Approximate values from a learned model for possibly hypothetical materials (not first-principles results).

| crystal | symmetry | case | theory | remark | result |
|---|---|---|---|---|---|
| W2NiPt8 | C2/m | (110) surface | ML-r²SCAN | - | Ead of O using r²SCAN -0.26 eV |
| non-crystalline As16Ge30Te54 | - | - | ML-r²SCAN+D3 | a learned potential made the glass | estimated bandgap without tail states 0.97 eV |